A fitted model's guesses for possibly hypothetical materials.

With ML-r2SCAN+rVV10, we obtain for a-Hf0.42La0.35Al0.23O0.73N0.65 (remark: a learned potential made the glass) an energy of formation of -2.63 eV atom⁻¹.

Calculations on monolayer MoSi2N4 on Td-WTe2 with ML-r2SCAN+rVV10 yield an unrelaxed W_sep of 0.26 J/m².

Calculations on a (10-11) slab of Pb6UO12 (No. 146) with ML-DFT-r2SCAN yield a surface energy per unit area of 0.40 J/m².

Calculations on a (113) slab of Ti2CrRh9 (No. 123) with ML-DFT-r2SCAN yield a surface energy per unit area of 2.46 J/m².

With ML-DFT-r2SCAN, we obtain for a-SiO2/a-HfO2 (oxide layer: 75% La + 25% Nb) (remark: a learned potential made the glass; this method failed a lab check; the HfO2 is largely crystalline) a change in threshold voltage of -0.504 V.

With ML-GW (G₀W₀@r2SCAN), we obtain for Cd4Te3S (P-43m) a predicted bandgap of 1.63 eV.

With ML-DFT-r2SCAN, we obtain for Ca2AgTi4Ga3 (No. 115) a predicted bandgap of 0.00 eV.

Calculations on Hf3Mo on amorphous HfO2 with ML-DFT-r2SCAN (remark: a learned potential made the glass; this method failed a lab check) yield an effective workfunction Φ_eff of 3.50 eV.